ML estimates for real and hypothetical materials

With ML-r²SCAN, we obtain for Ba5MnSe6 (space group C2/m) (at 300 K) an isotope-pure lattice thermal conductivity (LTC) of 1.22 W m⁻¹ K⁻¹. With ML-r²SCAN, we obtain for TlYSe2 (space group R-3m) (temperature: 300) an isotope-pure κ_ph at T = 300 K, averaged over directions (BTE, r2SCAN) of 1.50 W m⁻¹ K⁻¹. With ML-r²SCAN, we obtain for Li3ScHfO5 (space group P-3m1) (at T = 300 K) an isotope-pure lattice thermal conductivity (LTC) of 4.6 W m⁻¹ K⁻¹. Calculations on GaS (space group P2/m) (temperature: 300) with ML-r²SCAN yield an isotope-pure κ_ph at T = 300 K, averaged over directions (BTE, r2SCAN) of 13.1 W m⁻¹ K⁻¹.